Estimates, from a fitted model

# ML-estimated thermal conductivity [W/m·K]
BiCuTe2, 1.03
Y0.7Tm0.3N, 6.4
triclinic ordered Hf0.875Zr0.125O2 (P-1, no. 2), 4.95
Al3MnCa2As2P3, 2.84
ZrLi2SeO6, 3.56
NaSbO2, 2.82
BSe5Tl4Y, 0.378
Lu2Sm2Er2Si6O21, 3.20
CuCr1.6Sn0.4S4, 1.68
Co0.47Zn0.53O, 6.1
CoSbSeN, 4.82
Cu0.99Au0.01Cl, 0.70
Cu0.55Ag0.4Sb0.1In0.9Te2, 1.26
AgGa2LiS4, 1.86
orthorhombic Cs2GeS3 (Cmc21, no. 36), 0.75
Na6Sn2O7, 4.42
BaRu3.8La0.2P12, 6.7
Ag2Hg3S4, 0.466
Mn2Si3, 8.0
LiEuP, 3.12
Cr6SO11, 5.6
HgAgSeS, 0.440
CuSnTe2, 1.86
BeAl1.59Cr0.41O4, 9.0
CdNiTi, 15.5
Li2Sr2Si4O11, 2.34
AlBa2SbSe5, 0.54
VOsSb, 10.7
NaYSeO, 3.56
TeCr2S4, 2.34
TmTaBa2O6, 3.42
LiY0.23Sc0.77F4, 4.15